ML estimates for possibly hypothetical materials (not simulated directly).

formula & symmetry & system & functional & heat of solution from its element [eV] \\
\hline
Ca & Im-3m & dilute Ni solute & ML-r²SCAN & 0.7 \\
C (carbon) & P6$_3$/mmc & dilute arsenic substitutional & ML-r2SCAN+rVV10 & 3.2 \\
Ru (elemental ruthenium) & P6$_3$/mmc & Sb in dilute solid solution & ML-r²SCAN & 1.0 \\
Ag (metallic silver) & Fm$\bar{3}$m & Mn in dilute solid solution & ML-r²SCAN & 0.2 \\